Predictions of a model fitted to DFT for real and hypothetical materials (not simulated directly)

When CaCd2P2(0001) (P-3m1) grown on AlN(11-20) (P6_3mc), lattice match 2 is calculated with ML-r²SCAN+rVV10 (remark: this method failed a lab check), the interfacial work of separation is 1.10 J m⁻².
We ran ML-r²SCAN+rVV10 on SrIn2O4(001) (Pnma) grown on Cr3C2(001) (Pnma) (remark: this method failed a lab check) and found that its interfacial work of separation is 2.60 J m⁻².
When V(110) (Im-3m) grown on VFeSb(110) (F-43m) is calculated with ML-r²SCAN+rVV10 (remark: this method failed a lab check), the interfacial work of separation is 4.77 J m⁻².
When AlAs(110) (F-43m) grown on BaHfN2(001) (P4/nmm) is calculated with ML-r²SCAN+rVV10 (remark: this method failed a lab check), the interfacial work of separation is 0.44 J m⁻².
We ran ML-r²SCAN+rVV10 on SrNbO3(010) (Pnma) grown on AuZn(100) (Pm-3m), lattice match 4 (remark: this method failed a lab check) and found that its interfacial work of separation is 1.97 J m⁻².
We ran ML-r²SCAN+rVV10 on CoCr2O4(100) (Fd-3m) grown on MoSe2(0001) (P6_3/mmc) (remark: this method failed a lab check) and found that its interfacial work of separation is 0.43 J m⁻².
We ran ML-r²SCAN+rVV10 on MgRh2O4(100) (Fd-3m) grown on MnSi(111) (Pnma) (remark: this method failed a lab check) and found that its interfacial work of separation is 4.06 J m⁻².
We ran ML-r²SCAN+rVV10 on CuAu(110) (P4/mmm) grown on Ca2SnO4(101) (Pbam) (remark: this method failed a lab check) and found that its interfacial work of separation is 1.18 J m⁻².
When LuIr2(111) (Fd-3m) grown on RhTe(10-10) (P6_3/mmc), lattice match 2 is calculated with ML-r²SCAN+rVV10 (remark: this method failed a lab check), the interfacial work of separation is 2.77 J m⁻².
When Li(100) (Im-3m) grown on Bi2O2Se(101) (I4/mmm) is calculated with ML-r²SCAN+rVV10 (remark: this method failed a lab check), the interfacial work of separation is 1.89 J m⁻².
When Cs2PtCl6(100) (Fm-3m) grown on TiTe2(0001) (P-3m1) is calculated with ML-r²SCAN+rVV10 (remark: this method failed a lab check), the interfacial work of separation is 0.16 J m⁻².
When I4/mmm In(001) on R-3m RbTmS2(10-14), fit 4 is calculated with ML-r²SCAN+rVV10 (remark: this method failed a lab check), the interfacial work of separation is 0.50 J m⁻².
When WSi2(101) (I4/mmm) grown on FeP2(010) (Pnnm) is calculated with ML-r²SCAN+rVV10 (remark: this method failed a lab check), the interfacial work of separation is 2.34 J m⁻².
When P-3m1 Ta2C(10-10) on R-3m SrUO4(01-12) is calculated with ML-r²SCAN+rVV10 (remark: this method failed a lab check), the interfacial work of separation is 2.96 J m⁻².
When Sr2TiO4(001) (I4/mmm) grown on Ge(110) (Fd-3m) is calculated with ML-r²SCAN+rVV10 (remark: this method failed a lab check), the interfacial work of separation is 0.84 J m⁻².
We ran ML-r²SCAN+rVV10 on InOF(100) (Fddd) grown on LaMg(100) (Pm-3m), lattice match 2 (remark: this method failed a lab check) and found that its interfacial work of separation is 3.90 J m⁻².
When I-43m Li3NbO4(110) on Fm-3m Rb2O(110), fit 4 is calculated with ML-r²SCAN+rVV10 (remark: this method failed a lab check), the interfacial work of separation is 0.97 J m⁻².
When MgAg(110) (Pm-3m) grown on Al(100) (Fm-3m) is calculated with ML-r²SCAN+rVV10 (remark: this method failed a lab check), the interfacial work of separation is 1.83 J m⁻².
We ran ML-r²SCAN+rVV10 on R-3m NiBr2(0001) on P2/c YTaO4(001) (remark: this method failed a lab check) and found that its interfacial work of separation is 0.28 J m⁻².
When PdCoO2(0001) (R-3m) grown on Ga2O3(01-12) (R-3c) is calculated with ML-r²SCAN+rVV10 (remark: this method failed a lab check), the interfacial work of separation is 2.63 J m⁻².
When MoO2(100) (P4_2/mnm) grown on MgTa2O6(100) (P4_2/mnm) is calculated with ML-r²SCAN+rVV10 (remark: this method failed a lab check), the interfacial work of separation is 2.55 J m⁻².
We ran ML-r²SCAN+rVV10 on SiS2(010) (Ibam) grown on AlAs(100) (F-43m) (remark: this method failed a lab check) and found that its interfacial work of separation is 0.28 J m⁻².
When Fm-3m Yb(111) on P4/nmm SnO(001) is calculated with ML-r²SCAN+rVV10 (remark: this method failed a lab check), the interfacial work of separation is 0.98 J m⁻².
When Fm-3m LiBr(100) on Fm-3m ZrN(100) is calculated with ML-r²SCAN+rVV10 (remark: this method failed a lab check), the interfacial work of separation is 0.62 J m⁻².